Properties predicted by machine learning for materials that may not exist.

Compound, Symmetry, Theory, Incompressibility [GPa]
Ti₃Fe₂Co₂Ni₃Hg₂, "Cmcm, no. 63", ML-DFT (r2SCAN), 134